Surrogate-model predictions for materials that may not exist:

Compound, Symmetry, Method, Elastic stiffness C11 [GPa]
orthorhombic Mg2O3F, Amm2, ML-r2SCAN+U, 237
trigonal NbFeSbS6, P312, ML-r2SCAN+U, 131
triclinic rubidium hydrogen sulfate (RbHSO4), P1, ML-r²SCAN, 35
orthorhombic Co2CrSb, Pmmn, ML-r²SCAN, 238
monoclinic RhTi2Te4, C2/m, ML-r²SCAN, 115
cubic BiPtGa2, Fm-3m, ML-r²SCAN, 130
orthorhombic FNi4S, Cmmm, ML-r²SCAN, 193
SnV3O6, P63/mcm, ML-r²SCAN, 276
tetragonal La2Lu4Fe2Ag4I3, I4mm, ML-r²SCAN, 90
monoclinic NaMn5Br12, C2/m, ML-r2SCAN+U, 42
triclinic Zn8Ga3CrO8N4, P1, ML-r²SCAN, 242
rhombohedral ordered Ba2Ge0.5Si0.5, R-3m, ML-r²SCAN, 41
Ca2Mg4Fe3O9, R-3m, ML-r2SCAN+U, 291
tetragonal Sr4P2Se, I-42d, ML-r2SCAN+rVV10 and r2SCAN, 93
orthorhombic W3FeCa4, Pmm2, ML-r²SCAN, 101
monoclinic CrSb2S7, C2, ML-r2SCAN+rVV10, 57